Estimated by a model fitted to DFT

With ML-hybrid DFT (HSE06), we obtain for a Si–Mo defect pair (Si_O–Mo_Hf) in orthorhombic HfO₂ [Pca2₁] an E_bind for (Mo_Hf-Si_O)⁵⁺ formed from Mo_Hf⁺ + Si_O⁴⁺ (energy released on pairing) of 0.32 eV.
Calculations on a F–Zn defect pair (Fᵢ–Zn_Si) in 4H-SiC [P6₃mc] with ML-hybrid DFT (HSE06) (remark: shallow levels aren't counted) yield a (0/−) thermodynamic transition level below the conduction band edge of 2.39 eV.
Calculations on Ag migration by the interstitial mechanism in ZrO2 [P21/c] (monoclinic, charge 0) with ML-DFT (r2SCAN) yield a migration barrier of 2.01 eV.
With ML-estimated hybrid DFT (HSE06), we obtain for a vacancy–Nb defect pair (v_O–Nb_Al) in corundum (Al₂O₃) (remark: shallow levels aren't counted) a (−/2−) thermodynamic transition level above the valence band edge of 7.05 eV.